Machine-learning estimates for possibly hypothetical materials.

[ML-r²SCAN] LiCaSiAgS4 (Pmn21): average electron effective mass = 0.5 m_0